Rough figures, taken from calculations and perturbed at random

GaAs, Ru atom at an interstitial site carrying total charge 0, zinc-blende, unpaired electrons: 2 | approximate r2SCAN (remark: The search reached its limit of time before it had tried every likely hop, so a lower path is likelier than usual) | rate-limiting migration barrier (in all three dimensions): 1.03 eV
Si-I, P on the Si sublattice next to one Ni atom in an interstitial position | approximate HSE06 | binding energy (positive if they attract) (between neutral defects): -0.57 eV